These calculated values have been blurred a little, so none is exact

Compound & Symmetry & Case & Method & Remark & Pair binding energy (energy cost of separating the pair) for (Hᵢ-Nᵢ)⁴⁻ formed from Hᵢ¹⁻ + Nᵢ³⁻ [eV] \\
\hline
monoclinic HfO₂ & P2₁/c & H at an interstitial site neighboring N at an interstitial site & approximate HSE06 & the host may rearrange around H_i–N_i(-4); H_i–N_i(-4) may not be converged; H_i–N_i can rearrange into a lower defect; N_i(-3) can rearrange into a lower defect; the host may rearrange around N_i(-3); N_i can rearrange into a lower defect & -0.52 \\